All values below are estimates from a machine-learned model of what the named method would give, not calculations or measurements. Some random noise has been added.

For the complex formed when a single N interstitial joins the vacancy-dopant cluster ZnV in Ge, the interstitial binding energy (relative to the existing neutral cluster and a distant neutral interstitial, positive if bound) expected from estimated HSE06 is about 3.65 eV.
Here the binding energy (neutral pair relative to its separate neutral parts, positive if bound) for a single Hf atom replacing Ge and H substituting for Si in adjacent positions in the SiGe, ordered as zinc blende (the real alloy is random) lattice is given by estimated HSE06 as 2.52 eV.
Result for SiGe with Zn at an interstitial site sitting right next to one Au atom in an interstitial position, estimated HSE06 level, complex binding energy (sum of the two neutral formation energies minus that of the neutral pair): about 1.3 eV.
Q: What is the estimated HSE06 total complex binding energy (summed formation energies of the neutral constituents minus that of the neutral cluster) for a vacancy with two Mg and one N on neighbouring lattice sites in germanium? A: about 3.64 eV.
